hexagonal zirconium (P6/mmm), dilute Sc impurity; ML-r2SCAN; heat of solution ΔH_sol from the pure element 0.0 eV
cubic Ti3YB (Pm-3m), (310) face; ML-PBEsol; surface energy σ 2.0 J m⁻²